Surrogate-model predictions

We ran ML-r2SCAN+rVV10 on TaB<sub>2</sub>(10-12) (P6/mmm) grown on AgInS<sub>2</sub>(101) (I-42d) (remark: this method failed a lab check: work of separation) and found that its W<sub>sep</sub> is 2.6 J m⁻².